Estimated by a model fitted to DFT

According to estimated DFT-HSE06, the Fe(i)-Mg(In) associate in bixbyite In2O3 (space group #206) (remark: shallow levels aren't counted) has a trap level E_t − E_v (+/0) of 2.44 eV. According to ML-predicted DFT-HSE06, interstitial H next to interstitial Mn in diamond-cubic Ge (space group Fd-3m) (remark: shallow levels aren't counted) has a trap level E_t − E_v (+/0) of 0.28 eV. At the ML-DFT-HSE06 level, the Y(C)-Sc(Si) associate in 4H-SiC (space group #186) shows a pairing energy (positive if bound) for neutral defects of 2.28 eV. At the ML-predicted DFT-HSE06 level, the Y(Hf)-Nb(Hf) associate in ferroelectric orthorhombic HfO2 shows a pairing energy (positive if bound) for Nb(Hf) (q = -1) + Y(Hf) (q = -1) → (Nb(Hf)–Y(Hf)) (q = -2) of -0.11 eV. At the ML-DFT-HSE06 level, the H(i)-Cl(i) associate in diamond cubic Si shows a pairing energy (positive if bound) for Cl(i) (q = +1) + H(i) (q = -1) → (Cl(i)–H(i)) (q = 0) of 1.72 eV. According to surrogate DFT-HSE06, As on O's site next to Te on O's site in tetragonal SrTiO3 (space group I4/mcm) has a pairing energy (positive if bound) for As(O) (q = +3) + Te(O) (q = +2) → (As(O)–Te(O)) (q = +5) of 0.77 eV. At the ML-DFT-HSE06 level, interstitial nitrogen diffusion in Al2O3 (space group #167) (corundum, singly positive) shows a migration barrier of 2.73 eV. At the ML-estimated DFT-HSE06 level, a vacancy of Ce next to interstitial Mn in ceria (CeO2) (space group Fm-3m) (remark: shallow levels aren't counted) shows a trap depth E_c − E_t (2-/3-) of 0.4 eV.